formula & space group & system & method & defect formation energy [eV] \\
\hline
Ca6SeO8 & Fm-3m, No. 225 & neutral vacant O site (Va_O), oxygen chemical potential at its upper limit & ML-r2SCAN meta-GGA & 3.71 \\
VNbMg & Pmn21 & neutral Mg vacancy, Mg-rich & ML-r2SCAN meta-GGA & 1.66 \\
Mg2AuAs2 & P-6m2, No. 187 & neutral vacant Mg site (Va_Mg), magnesium chemical potential at its upper limit & ML-r2SCAN meta-GGA & 1.91 \\
YPd5P & P4/mmm & neutral Pd vacancy, Pd-rich & ML-r2SCAN meta-GGA & 1.21 \\